Surrogate-model predictions

A tungsten-on-lanthanum substitution next to a carbon-on-oxygen substitution in rhombohedral perovskite AlLaO$_{3}$ was studied in ML-predicted HSE06, where its pairing energy (positive means attraction) for C$_\text{O}$′′ + W$_\text{La}$′ -> (C$_\text{O}$–W$_\text{La}$)′′′ equals 1 eV. Within ML-predicted HSE06, S on O's site next to interstitial Be in monoclinic ZrO2 (space group P21/c) is found to have a pairing energy (positive means attraction) for S$_\text{O}^{••••}$ + Be$_\text{i}^{••}$ -> (S$_\text{O}$–Be$_\text{i}$)$^{••••••}$ of -1 eV. Within ML-estimated HSE06, chromium at an interstitial site next to a carbon-on-oxygen substitution in α-Al$_{2}$O$_{3}$ is found to have a pairing energy (positive means attraction) for C$_\text{O}^{••••••}$ + Cr$_\text{i}^{••}$ -> (C$_\text{O}$–Cr$_\text{i}$)$^{••••••••}$ of -2.66 eV. Diffusion of interstitial tungsten in zinc blende GaP (+4 charge state) was studied in surrogate r2SCAN, where its migration barrier equals 1.66 eV. Within surrogate HSE06, an iodine-on-oxygen substitution next to a silver-on-indium substitution in cubic In$_{2}$O$_{3}$ is found to have a pairing energy (positive means attraction) for Ag$_\text{In}^{×}$ + I$_\text{O}^{•}$ -> (Ag$_\text{In}$–I$_\text{O}$)$^{•}$ of 2.03 eV. B on Si's site next to interstitial Mn in beta-Si3N4 (space group P63/m) was studied in ML-HSE06, where its pairing energy (positive means attraction) for neutral pair from neutral constituents equals 3.8 eV. A silicon vacancy next to a scandium-on-germanium substitution in zinc blende Si$_{0.5}$Ge$_{0.5}$ (an ordered alloy) was studied in ML-predicted HSE06, where its pairing energy (positive means attraction) for p-type limit, E$_{F}$ = E$_{v}$ equals 1.51 eV. Within ML-estimated HSE06, In on Zr's site next to Sc on Si's site in ZrSiO4 (space group I41/amd) is found to have a pairing energy (positive means attraction) for neutral pair from neutral constituents of 0.65 eV. Within ML-HSE06, W on In's site next to Y on Zn's site in InGaZnO4 (space group P2/m) (an ordered alloy) is found to have a pairing energy (positive means attraction) for W$_\text{In}^{••}$ + Y$_\text{Zn}^{•}$ -> (W$_\text{In}$–Y$_\text{Zn}$)$^{•••}$ of -0.44 eV. Ag on Ga's site next to a vacancy of Ga in zinc-blende GaAs (space group F-43m) was studied in ML-estimated HSE06, where its pairing energy (positive means attraction) for Ag$_\text{Ga}$′ + V$_\text{Ga}^{×}$ -> (Ag$_\text{Ga}$–V$_\text{Ga}$)′ equals 0.82 eV. Nickel at an interstitial site next to nickel at an interstitial site in w-AlN was studied in estimated HSE06, where its pairing energy (positive means attraction) for Ni$_\text{i}^{×}$ + Ni$_\text{i}^{×}$ -> (Ni$_\text{i}$–Ni$_\text{i}$)$^{×}$ equals 0.46 eV. Sodium at an interstitial site next to a cadmium-on-zinc substitution in zinc blende SZn was studied in surrogate HSE06, where its pairing energy (positive means attraction) for E$_{F}$ = E$_{v}$ + E$_{g}$/2 equals 0.12 eV.